Estimated by a model fitted to DFT

ML-estimated r²SCAN+rVV10 predicts that I4/mmm In(101) on Fd-3m MgCu2(100) has a W_sep of 2.04 J/m^2.
ML-estimated r²SCAN+rVV10 gives Ga(010) on VC(001) (rock salt structure) (remark: this method has passed no lab check, and failed one on pairs that react) a W_sep of 1.54 J/m^2.
ML-estimated r²SCAN+rVV10 predicts that P63/mmc Ti3SiC2(10-12) on Fm-3m PbS(100) (remark: this method failed a lab check: work of separation) has a W_sep of 1.01 J/m^2.
ML-estimated r²SCAN+rVV10 predicts that Al₃Sc(111) bonded to Li-terminated LiAlO₂(101) (remark: this method failed a lab check: a work of adhesion's change between two substrates) has a W_sep of 0.88 J/m^2.